TiZnB2 in Cmcm | ML-DFT-r2SCAN | Poisson ratio: 0.194